# Surrogate-model predictions for materials that may not exist (not simulated directly)

According to ML-r2SCANh, Be2GePbSe4S2 in I-4 has an electronic permittivity of 7.2.

According to ML-B3LYP, Ca6 Mg2 S16 Si1 Sn3 in I-42m has an electronic permittivity of 4.9.

According to ML-r2SCAN and r2SCAN+rVV10, Mg3MnS4 (magnesium manganese sulfide) in P2/c has an electronic permittivity of 5.5.

According to ML-r2SCAN, LiBa2BiSe (lithium barium bismuth selenide) in P21/m has an electronic permittivity by r2SCAN of 7.4.

At the ML-r2SCAN level, Ca1 F10 Te2 in C2/c shows an electronic permittivity by r2SCAN of 2.5.

At the ML-HSE06 level, Ca3Fe2TiO8 in P21 shows an electronic permittivity of 4.5.

At the ML-r2SCAN level, Na2CaPaS4 (sodium calcium protactinium sulfide) in P2/m shows an electronic permittivity by r2SCAN of 4.9.

According to ML-r2SCAN, B3SbSe6 in P-1 has an electronic permittivity by r2SCAN of 6.2.

According to ML-HSE06, Al2VSe4 (aluminum vanadium selenide) in P3121 has an electronic permittivity of 5.8.

According to ML-r2SCAN+rVV10 and PBEsol, CsGdTe4 in P4/nbm has an electronic permittivity of 11.

At the ML-r2SCAN level, Ba3 Ca4 F24 K2 Rb2 Sr3 in P21/c shows an electronic permittivity by r2SCAN of 2.1.

At the ML-r2SCAN level, Li2CaSiO4 in Pmn21 shows an electronic permittivity of 2.8.

At the ML-r2SCAN level, K2SnF6·H2O in Fddd shows an electronic permittivity by r2SCAN of 1.9.

At the ML-HSE06 level, Cd1 Ge2 Hg1 Mg2 Te7 in I-42m shows an electronic permittivity of 8.

According to ML-r2SCAN, Sr2Zr11O24 in P1 has an electronic permittivity by r2SCAN of 4.5.

According to ML-r2SCAN and r2SCAN+rVV10, Li3ScBi2Se4S2 in Pmm2 has an electronic permittivity of 10.